compound; space group; case; theory; remark; defect formation energy at the valence band maximum (q = +1) [eV]
HfO2; Pca21; F_O center, in the growth that favours it most; ML-r²SCAN with HSE06 band edges; further charges may be stable; -4.49
perovskite DyVO3; -; v_V center, in the growth that favours it most; ML-r²SCAN with HSE06 band edges; further charges may be stable; 2.01